Estimates, from a fitted model

For each compound: ML-estimated fundamental band gap [electron volts]; ML-estimated enthalpy of formation [eV atom⁻¹]; ML-estimated elastic modulus [GPa]; ML-estimated T_m [K]
Cu$_{0.881}$Ga$_{5.544}$Se$_{3.03}$S$_{4.545}$: 2.3, -0.85, 68, 1294
Sb$_2$Te$_{0.85}$Se$_{2.15}$: 0.45, -0.25, 45, 890
Bi$_3$Ta$_2$O$_{11}$N: 3.0, -1.88, 100, 1276
Al$_{0.8}$In$_{0.2}$Ag$_{1.75}$Sb$_{5.75}$Se$_{11}$: 1.0, -0.32, 33, 805
Cs$_2$PbBrCl$_5$: 2.8, -1.55, 14, 699
Ba$_2$Y$_{0.2}$Ho$_{0.8}$SbO$_6$: 4.4, -3.05, 200, 2410
CoP$_2$F$_6$: 4.6, -2.36, 29, 536
Li$_5$InSe$_4$: 2.9, -1.24, 46, 1268
Nb$_3$RbBa$_2$O$_{10}$: 3.3, -3.05, 140, 1703
Na$_{0.5}$GePb$_{1.4}$Bi$_{0.35}$S$_4$: 1.7, -0.55, 42, 1023
HfNiW4N2O10: 1.6, -1.99, 200, 1621
CoGe$_{1.5}$C$_{0.5}$S$_2$N$_2$: 2.6, -0.12, 55, 991
TiO$_{1.9}$S$_{0.1}$: 2.6, -3.18, 200, 1814
BiSBr0.75I0.25 (Pnma): 1.8, -0.53, 32, 797
AlCu$_{0.6}$Ag$_{0.4}$Te$_2$: 2.2, -0.45, 56, 1162
Cu$_{0.1}$Ca$_{0.9}$H$_2$O$_2$: 4.0, -1.92, 61, 1005
Li$_2$GeSO$_6$: 6.4, -2.02, 100, 1082
Ga0.85In0.15Te: 1.3, -0.47, 39, 952
Zn$_{0.02}$Cd$_{0.98}$S: 2.5, -0.78, 49, 1649
RbHfAgTe2.85Se0.15: 0.69, -0.88, 37, 1218
CaNaGa$_5$O$_9$: 4.5, -2.39, 100, 1723
FeNO5Ta2: 1.6, -2.38, 220, 1808
Rb$_2$Ge(KS$_2$)$_2$: 3.2, -1.27, 21, 1006
Cs$_4$BiSb$_3$Se$_7$: 1.0, -0.77, 24, 923
Cd$_{0.77}$Sn$_{0.23}$Se: 1.4, -0.56, 58, 1121
Gd$_2$MgO$_6$Ti: 4.1, -3.57, 230, 2303
Sr$_6$Sc$_3$Ta$_3$Co$_2$S$_{20}$: 1.1, -1.76, 80, 1565
In$_{0.995}$Si$_{0.005}$Se: 1.3, -0.60, 38, 1128
Ba$_2$Sn$_{0.92}$Sr$_{0.08}$Te$_5$: 0.8, -1.16, 35, 1153
Zn$_{5.2}$FeSn$_{0.8}$O$_8$: 2.7, -1.78, 140, 1717
SrGa2Te3.8S0.2: 1.2, -0.88, 40, 1153
Cd$_{0.13}$Ga$_{0.8}$Sb$_{0.87}$Te$_{0.2}$: 0.72, -0.24, 70, 928